According to ML-r2SCAN, the (111) face of Gd₃LaO₆ (space group Ia-3) has an ionization potential (IP) of 5.14 eV.

According to ML-r2SCAN, the (021) face of orthorhombic GdFeO₃ has an ionization potential (IP) of 5.48 eV.

According to ML-r2SCAN, the (10-14) surface of FrK(ClO4)2 (space group R-3m) has an ionization potential (IP) of 7.50 eV.

According to ML-r2SCAN, the (110) face of K₂TlRhF₆ (space group Fm-3m) has an ionization potential (IP) of 5.53 eV.

At the ML-r2SCAN level, the (100) face of Li₂CdSnTe₄ (space group Pmn2₁) shows an ionization potential (IP) of 5.58 eV.

According to ML-r2SCAN+U, the (0001) surface of Li2NiO2 (space group P-3m1) has an ionization potential (IP) of 3.23 eV.

According to ML-r2SCAN+U, the (010) face of CuVO₄ (space group P-1) has an ionization potential (IP) of 7.65 eV.

At the ML-r2SCAN+D4 level, the (100) face of Cu₃F₈ (space group P2₁/c) shows an ionization potential (IP) of 8.91 eV.

According to ML-r2SCAN, the (100) face of Mn₃TeO₈ (space group Cmc2₁) has an ionization potential (IP) of 6.70 eV.

According to ML-r2SCAN, the (01-18) face of boron subarsenide (B₆As) has an ionization potential (IP) of 5.66 eV.

At the ML-r2SCAN level, the (100) face of Y₄Lu₈Se₉O₁₂ (space group Amm2) shows an ionization potential (IP) of 4.86 eV.

At the ML-r2SCAN level, the (010) face of Y₃AlO₆ (space group Pna2₁) shows an ionization potential (IP) of 6.01 eV.

According to ML-r2SCAN, the (02-27) face of FeRhO₂(OH)₂ (space group R3m) has an ionization potential (IP) of 4.80 eV.

According to ML-r2SCAN+U, the (110) surface of LiNiCr(PO4)2 (space group Cmc21) has an ionization potential (IP) of 6.46 eV.

According to ML-r2SCAN, the (11-20) surface of Sr4PtO6 (space group R-3c) has an ionization potential (IP) of 3.17 eV.

At the ML-r2SCAN level, the (110) face of Ga₂SbP (space group I-42d) shows an ionization potential (IP) of 5.08 eV.

According to ML-r2SCAN+rVV10, the (0001) face of LiCaCl₃ (space group R-3) has an ionization potential (IP) of 8.37 eV.

According to ML-r2SCAN, the (01-12) face of Ca₇V₄O₁₇ (space group R-3m) has an ionization potential (IP) of 6.02 eV.

At the ML-r2SCAN level, the (130) face of HoBiO₂S (space group Cmcm) (remark: 4f levels left out) shows an ionization potential (IP) of 5.09 eV.

According to ML-r2SCAN, the (10-12) face of AlIrO₃ (space group P6₃/mmc) has an ionization potential (IP) of 5.20 eV.

At the ML-r2SCAN+rVV10 level, the (100) face of AlAsTe (space group P2₁/m) shows an ionization potential (IP) of 4.96 eV.

At the ML-r2SCAN level, the (100) face of ZrAs₂O₇ (space group C2/c) shows an ionization potential (IP) of 8.62 eV.

At the ML-r2SCAN+rVV10 level, the (01-14) face of CaMg₅Bi₂Sb₂ (space group P-3m1) shows an ionization potential (IP) of 4.11 eV.

According to ML-r2SCAN+rVV10, the (21-30) surface of NaGaAl2SnP4 (space group P63mc) has an ionization potential (IP) of 4.75 eV.

At the ML-r2SCAN+rVV10 level, the (110) surface of CaSiSb2 (space group I-42d) shows an ionization potential (IP) of 4.36 eV.

According to ML-r2SCAN, the (20-1) face of Li₈AlBiSe₄ (space group C2/m) has an ionization potential (IP) of 3.67 eV.

According to ML-r2SCAN+U, the (010) face of KGdCoO₃ (space group Cmcm) has an ionization potential (IP) of 2.54 eV.

At the ML-r2SCAN+rVV10 level, the (112) surface of HfPbN2O (space group C2) shows an ionization potential (IP) of 5.30 eV.

At the ML-r2SCAN level, the (011) face of Bi₄Ga₂O₉ (space group P2₁/c) shows an ionization potential (IP) of 5.24 eV.

At the ML-r2SCAN level, the (001) face of SrSb₂O(BO₃)₂ (space group Cmcm) shows an ionization potential (IP) of 5.70 eV.

According to ML-r2SCAN, the (001) face of Ce₂YPaO₈ (space group I-4m2) has an ionization potential (IP) of 6.50 eV.

At the ML-r2SCAN level, the (10-11) surface of Y2MgHf6O16 (space group R-3) shows an ionization potential (IP) of 6.72 eV.